Machine-learning estimates for materials that may not exist.

When a (100) slab of Bi2MoO6 [Aea2, #41] is calculated with ML-r2SCAN, the estimated E_gap at the surface is 2.2 eV. When Y3PSb5 [I4/mcm, #140] is calculated with ML-r2SCAN, the imaginary dielectric function ε_2 (interband only) at 1.25 eV is 24. We ran ML-r2SCAN+rVV10 on amorphous Al25Si26Te49 (remark: a learned potential made the glass) and found that its mean coordination is 3. We ran ML-r2SCAN+rVV10 on ScAsSe3 [P21/m] and found that its energy separation ΔE to the next valence band is 0.39 eV.